Output of a DFT surrogate for known or invented materials:

formula	space group	system	method	remark	(0/-) level relative to the valence band maximum [eV]
BaBi2B4O10	P21/c, No. 14	Ba-site K (K_Ba)	ML-DD-RSH-CAM	further charges may be stable	1.13
FeTiTaO6	C2/m, No. 12	O-site N (N_O)	ML-hybrid DFT (HSE06)	further charges may be stable	1.55
CdZnSi2P4	I-4, No. 82	Si-site Ga (Ga_Si)	ML-r²SCAN with HSE06 band edges	further charges may be stable	0.08
titanium pyroarsenate	C2/c, No. 15	Ti-site vanadium	ML-hybrid DFT (HSE06)	further charges may be stable	2.92
MgInPSe	R3m, No. 160	P antisite on the Se site (P_Se)	ML-r²SCAN+rVV10 with HSE06 band edges	further charges may be stable	0.27
MnO2	Pa-3	O vacancy	ML-DD-RSH-CAM	further charges may be stable	1.70
Cu2InAlS4	I-42m, No. 121	S-site F (F_S)	ML-hybrid DFT (HSE06)	further charges may be stable	1.25
Ga8Ge3Se9O3	Immm, No. 71	O antisite on the Ge site (O_Ge)	ML-r²SCAN+rVV10 with HSE06 band edges	further charges may be stable	0.57
BeZn3S4	P-43m	S on Zn's site	ML-r²SCAN with HSE06 band edges	further charges may be stable	2.06
ZnGa2Te4	I-4	Mg on Ga's site	ML-hybrid DFT (HSE06)	further charges may be stable	0.04
Ni2W(CN)8	I4/mcm	Ca on Ni's site	ML-hybrid DFT (HSE06)	further charges may be stable	2.36
Ba5Ge2N6	C2/c, No. 15	Ge antisite on the N site (Ge_N)	ML-hybrid DFT (HSE06)	further charges may be stable	1.39
PbO2	C2/c	Pb vacancy	ML-r²SCAN+rVV10 with HSE06 band edges	further charges may be stable	1.34
NaZn2GaTe4	I-4, No. 82	Te vacancy (V_Te)	ML-DD-RSH-CAM	further charges may be stable	1.78
Rb2GeOSe2	C2/m, No. 12	Se vacancy (V_Se)	ML-DD-RSH-CAM	further charges may be stable	4.20
SnF4	I4/mmm	Sb on Sn's site	ML-r²SCAN+rVV10 with HSE06 band edges	further charges may be stable	4.87